Rough figures, taken from calculations and perturbed at random

approximate hybrid DFT (HSE06) predicts that the Zn–Sb complex (Zn_{Sn}–Sb_{Sn}) in cassiterite (tin(IV) oxide) has a transition level below conduction band (0/-1) of 1.78 eV.
approximate hybrid DFT (HSE06) predicts that interstitial O in bixbyite diindium trioxide (Ia-3, #206) has a transition level below conduction band (+2/+1) of 2.19 eV.